Surrogate-model predictions

4H-SiC, magnesium at a carbon site paired with an O_i interstitial by ML-estimated HSE06 -> charge-conserving binding energy for Mg_C(+2) + O_i(0) → Mg_C–O_i(+2) 2.32 eV